La2CoHf2 (C2/m) by ML-r2SCAN meta-GGA => predicted band gap 0.00 eV
amorphous Nb65Ba35 oxynitride with 20% N by ML-r2SCAN meta-GGA (remark: a learned potential made the glass) => static dielectric constant 18.3
BaNi5 (Pma2) by ML-r2SCAN meta-GGA => formation energy 0.09 eV/atom
CuPd(110)/Ta3N5(110) by ML-r2SCAN+rVV10 with HSE06 band edges => electron barrier 0.62 eV
Sr2Ga2NiPd (P4mm) by ML-r2SCAN meta-GGA => shear modulus 19.5 GPa
Li3Mg2PaSe6 (C2/m) by ML-r2SCAN meta-GGA => hole mass 1.31 m_e
amorphous Ti33Co56H11 at 2.975 g/cm³ by ML-r2SCAN meta-GGA (remark: a learned potential made the glass) => static dielectric constant 16.3
CdAl4As4S (Imm2) by ML-r2SCAN meta-GGA => electronic permittivity 7.76
Be2SiSeS2 (Imm2), (100) surface, from the bulk band edges by ML-r2SCAN meta-GGA => ionization potential 5.48 eV
YAlN2 (P3_121) by ML-r2SCAN meta-GGA => electronic permittivity 5.52
InAs/Hg0.4375Zn0.25Cd0.125Mg0.1875Se heterojunction (substrate: InP(001)) by ML-HSE06 with spin–orbit coupling (remark: this method failed a lab check) => hole barrier from the first layer into the second 0.72 eV
KSnRhF7 (Cmmm) by ML-r2SCAN+rVV10 => hole mass 9.9 m_e
TiAl(101)/BaO-ended BaTiO3(001) by ML-r2SCAN+rVV10 (remark: this method failed a lab check) => work of separation 0.96 J/m²
KLiSn2Se3 (P6_3mc) by ML-HSEsol => predicted band gap 1.31 eV
Be2ZrO4 (Pbam), F_O by ML-r2SCAN with HSE06 band edges (remark: further charges may be stable) => transition level above valence band (+1/0) 4.58 eV
CuPd(110)/CaWO4(001) by ML-r2SCAN+rVV10 with HSE06 band edges => electron barrier 1.49 eV